{"formula": "Nd2Cr2NiWO10", "sg": "Cmmm", "xc": "ML-r²SCAN+U", "speed of longitudinal sound waves [km/s]": 6.63}
{"formula": "RhSr2Y2", "sg": "No. 123", "xc": "ML-r²SCAN", "speed of longitudinal sound waves [km/s]": 3.57}